Machine-learning estimates, not calculations

Formula & Theory & Remark & Work of interfacial separation [J/m²] \\
\hline
Sr$_{3}$SnO(100)/HfSe$_{3}$(001) interface & estimated r2SCAN+rVV10 & this method failed a lab check: work of separation & 1.61 \\